Approximate values from a learned model for real and hypothetical materials.

We ran ML-r2SCAN on Cr₂Pd₉Bi (100) in No. 123 and found that its work function is 4.53 eV.